Surrogate-model predictions

## TiAl$_3$ (112) [I4/mmm] on a MgAl$_2$C$_2$ (0001) [P$\bar{3}$m1] substrate
ML-predicted r2SCAN+rVV10 results
remark: this method failed a lab check: work of separation
interface separation energy: 1.53 J/m2